Q: What does ML-DFT-r2SCAN give for Np2Ti2Mg2N in I4/mmm?
A: The mean ε2 over 800–2500 nm (interband only, no Drude term) is 37.3.

Task: estimate the ML-DFT-r2SCAN result for Na4TcO5 in P-1.
Answer: D_calc 3.76 g cm⁻³

Task: estimate the ML-r²SCAN shifted to the HSE06 gap result for Sr6Ag3P6HSe2O29 in P-1.
Answer: refractive index at a wavelength of 589 nm 1.73

Task: estimate the ML-DFT-r2SCAN result for Ga2Mn3S6 in P-4.
Answer: energy separation between the two highest valence bands 0.018 eV

Q: What does ML-r²SCAN+U shifted to the HSE06 gap give for MgCaMnCrO6 in Pma2?
A: The ideal solar conversion efficiency of a 0.5 micron thick PV cell without phonon-assisted absorption is 21.2 %.

Task: estimate the ML-DFT-r2SCAN result for V8Cr2Ir3Pt3 in Cmcm.
Answer: volume-normalised absorption cross-section of a small spherical particle in water over 700–1350 nm 3.27 μm²/μm³

Task: estimate the ML-DFT-r2SCAN result for a (10-10) slab of Ta5S8 in P312.
Answer: average surface stress (fxx + fyy)/2 (positive in tension) -0.01 N/m

Q: What does ML-DFT-r2SCAN give for Sr6Sc2Si6W in Cm?
A: The reflectance at 550 nm is 43.4 %.